According to ML-r2SCAN with HSE06 band edges, TiSb2 on Ga2AsSb(110) (remark: this method failed a lab check) has an electron barrier of 0.1 eV.
At the ML model of a learned potential level, a-Ga44Ge8Si14Te34 shows a density of 4.9 g/cm³.
At the ML-r2SCAN level, GdPt2Si (space group Pnma, No. 62) shows a mean linear thermal expansion at 300 K of 10 ppm/K.
At the ML-r2SCAN+rVV10 level, K2AgIrCl6 (space group R-3) shows a hole mass of 2.1 m_e.
According to ML-r2SCAN, Cs2SrP4O12 (space group P3, No. 143) has an estimated band gap of 6.1 eV.
At the ML-r2SCAN on a learned potential's paths level, v_Ru migration in V2Te41Ru21Au (space group P63/m, No. 176) (path: the easiest) shows a migration barrier of 2.7 eV.
According to ML-r2SCAN, Ca3ZrN4 (space group Pm-3m, No. 221) has a phonon-limited resistivity at 300 K of 46 μΩ cm.
According to ML-r2SCAN with HSE06 band edges, N on Se's site in Zn2SnSe4 (space group P4122) (remark: further charges may be stable) has a transition level above valence band (+1/0) of 0.2 eV.
According to ML-r2SCAN, the La impurity in W at T = 600 K has a free energy of segregation to grain boundaries of -2.7 eV.
At the ML-r2SCAN level, NbCuS4F7 (space group C2/c, No. 15) (remark: without LO-TO splitting) shows a top optical phonon of 762 cm-1.
According to ML-r2SCAN, a Cu2Mn3Te4(100) slab (space group Pbcn, No. 60) has an ionization energy of 5.0 eV.
According to ML-r2SCAN, a BaIr4Ga6(0001) slab (space group P-6m2, No. 187) has a work function of 3.0 eV.
According to ML-r2SCANh, GdBi2O4Br (space group R3m, No. 160) has a static permittivity of 24.
According to ML-r2SCAN, a dilute solid solution of titanium in Ni (space group Fm-3m, No. 225) has a heat of solution from its element of -1.5 eV.
At the ML-r2SCAN+rVV10 with HSE06 band edges level, Ni(001) on Ta3N5(110) (pseudobrookite structure) shows an electron barrier of 0.5 eV.
At the ML-r2SCAN level, amorphous Zn61Ga29Sn10 oxide (remark: a learned potential made the glass) shows a static dielectric constant of 13.